Provenance: each value below was estimated by a machine-learned model emulating the named method, and none was calculated or measured. Some random noise has been added.

Our surrogate r²SCAN estimate of the segregation energy (best interface site versus semiconductor bulk, negative values favour pile-up) for one carbon atom in place of a host Si atom located at the Si(110)/Cr₃Ga (relaxed from COD 1524415) boundary (remark: an idealized interface) is -0.30 eV.
If surrogate HSE06 is used for Br on Si's site next to Y on Si's site in diamond cubic Si (Fd-3m), the resulting binding energy for neutral pair from neutral constituents (positive means attraction) is 3.3 eV.
Entry for a defect pair of vanadium at an interstitial site and Cu at an interstitial site in bromellite (BeO): surrogate HSE06 binding energy Eb for neutral defects (energy cost of separating the pair) = -0.36 eV.
Entry for zinc at a site normally held by Si at the plane of contact between Ti₃Ga (relaxed from COD 1523233) and Si(111) (remark: an idealized interface): surrogate r²SCAN segregation energy per dopant atom = -1.5 eV.
Applied to the CuAl/Si(100) heterointerface hosting an interstitial niobium atom (remark: an idealized interface), surrogate r²SCAN gives the interface segregation energy (lowest-energy interface site minus semiconductor bulk site) as about -1.3 eV.
The relaxed separation energy per unit area obtained with surrogate r2SCAN+rVV10 for the Cu(111)/Ti₂N(111) (anti-rutile structure) interface after the addition of chlorine at a dose of 1.2e15 cm^-2 (remark: this method has passed no lab check, and failed one on pairs that react) is about 1.73 J m-2.
For a system consisting of a monovacancy with three Zn substituted in its first shell in Si after capturing interstitial chlorine (remark: all defects neutral), the surrogate HSE06 interstitial-to-cluster binding energy is 5.1 eV.
Going by surrogate HSE06, the complex binding energy (energy released on pairing) for neutral defects for the complex formed by a Ca vacancy and a Sc interstitial defect in cubic CaF₂ should be 12.3 eV.
This section concerns a layer of Cr(110) on a substrate of ZrN(110) (rock salt structure) with boron at a dose of 1.4e15 cm^-2 sandwiched between them (remark: not checked against measurements), whose work of adhesion (energy per area to part the interface into relaxed surfaces, leaving the impurity where the energy is lower) in surrogate r²SCAN is 4.2 J m-2.
The short answer is that the surrogate HSE06 pair binding energy (positive means attraction) for neutral pair from neutral constituents for a vacancy of Sr next to Te on O's site in tetragonal SrTiO3 (I4/mcm) is 3.1 eV.
The surrogate HSE06 data give the complex binding energy for neutral pair from neutral constituents (isolated defects minus complex) for the Ta-P pair (TaZn–PSe) in cubic zinc monoselenide as about 3.0 eV.
When an interstitial carbon atom at the boundary between Si(111) and a film of La (fcc) (remark: an idealized interface) is treated with surrogate r²SCAN, the segregation energy per dopant atom is -3.37 eV.
Question: For an extra silver atom between lattice sites attached to a vacant site bordered by two C in substitutional positions in diamond-cubic germanium, what is the trapping energy (energy released when the neutral cluster binds one more neutral interstitial) in surrogate HSE06? Answer: 4.0 eV.
When the TiN(001)/B-terminated Ta₂B(001) (CuAl2 structure) junction incorporating 8.2 boron atoms per square nanometre (remark: not checked against measurements) is treated with surrogate r²SCAN, the relaxed separation work is 1.8 J m-2.
Modelling the zinc-on-Si substitution in the interfacial region of TiO₂/Si(100) (remark: an idealized interface; a learned potential made the glass) with surrogate r²SCAN, one finds that the interface segregation energy is about -0.64 eV.
Our surrogate HSE06 estimate of the Eb for neutral defects (positive = bound) for a complex of H in an interstitial position and a missing As atom (H_i–v_As) in zinc-blende AlAs is 2.7 eV.
Method: surrogate r²SCAN; property: interfacial work of separation; structure: a layer of W(110) on a substrate of RhSi(001) (FeSi structure) with 2.3 atoms/nm² of sulfur sandwiched between them (remark: not checked against measurements); value: 2.1 J m-2.
For the Va_N-Nb_B complex in zinc-blende boron nitride, the binding energy (positive if they attract) (between neutral defects) at the surrogate HSE06 level of theory is about 4.71 eV.
